Estimates, from a fitted model

# ML-estimated melting temperature [K]; ML-estimated enthalpy of formation [eV/atom]; ML-estimated volume per atom [Å³]
I4/mmm Pt2Sc: 2157, -1.02, 16.53
K4Cr4I2O21: 780, -1.49, 15.90
K$_{0.22}$Rb$_{0.78}$Cl: 945, -2.25, 34.9
Rb$_{2}$Mn$_{2}$Cd$_{2}$PdCl$_{12}$: 722, -1.52, 26.4
Ce0.91Gd0.09O1.9: 2720, -3.82, 13.48
ZnCrSiAs3: 1217, -0.27, 19.02
KDyF$_{4}$: 1267, -4.00, 15.37
P7Te2: 812, -0.04, 22.7
AgCrPbS$_{4}$: 1043, -0.50, 21.3
BaZn$_{2}$ICl$_{5}$: 762, -1.82, 29.1
Sr$_{2}$Au: 1053, -0.53, 36.8
LaK$_{3}$I$_{6}$: 825, -1.69, 45.7
KTaCO: 1904, -1.37, 15.66
Na$_{3}$Sc$_{2}$F$_{9}$: 1061, -3.74, 12.82
Zr$_{3}$I$_{2}$: 1667, -0.81, 27.3
ScNb2: 1893, -0.03, 19.84